Estimates, from a fitted model

For each compound: ML-estimated direct energy gap [eV]; ML-estimated heat conductivity [W/(m K)]; ML-estimated formation enthalpy [eV/at.]; ML-estimated polycrystalline shear modulus [gigapascals]; ML-estimated Debye temperature [K]
Al1.4Ga0.6O3 = 7.4 10.5 -3.1 130 819
Ag2In2SeS3 = 1.6 0.79 -0.51 15 196
ZrOSe = 2.7 4.91 -2.7 52 365
PdNa2O2 = 2.8 4.22 -1.3 33 373
Al1.94Co0.06O3 = 5.2 15.6 -3.4 140 962
Cd3PrAs3 = 0.69 1.84 -0.57 29 226
Mn2O13Se3 = 2.7 4.49 -1.0 33 386
Sn4SeTe3 = 0.05 1.64 -0.33 21 199
Zr4MgSr3O12 = 5.5 3.26 -3.6 100 561
Ge0.6Sn0.4S = 1.4 0.99 -0.45 21 243
Mo0.995Re0.005S2 = 1.8 85 -1.0 39 306
Na0.06Rb0.94O8 = 2.1 1.03 -0.27 7.0 211
Pnma GaCsSrS3 = 4.0 1.00 -1.7 15 207
Ce2MgSe4 = 1.7 1.36 -2.0 25 229
P4332 Co5LiO8 = 1.7 6.5 -1.4 63 518
Rb2RhN2 = 1.1 2.60 -0.15 15 196
IrGe3Sb3 = 0.69 4.29 -0.27 53 296
CsSe = 2.3 0.69 -1.1 6.5 123
RhBi2ClO4 = 2.1 2.02 -1.2 34 254
Lu10Pd6Se21 = 1.0 1.65 -1.4 25 196
RuRe3Li6O11 = 0.79 3.29 -1.9 57 434
NiCd3P3 = 0.9 4.44 -0.25 32 266
AlSi3P3 = 1.6 8.3 -0.32 52 522
SrTmAgSe3 = 2.4 1.03 -1.7 27 217